Predictions of a model fitted to DFT for possibly hypothetical materials (not calculations):

We ran ML-r2SCAN on the Ti4Cu4Hg (001) surface (space group #129) and found that its E_vac − EF is 4.38 eV.

When the Ti4SrO (100) surface (space group #109) is calculated with ML-r2SCAN, the E_vac − EF is 3.09 eV.

We ran ML-r2SCAN on the Ti2PO2 (10-12) surface (space group #164) and found that its E_vac − EF is 4.08 eV.

We ran ML-r2SCAN on the Ca7Si (001) surface (space group #62) and found that its E_vac − EF is 2.78 eV.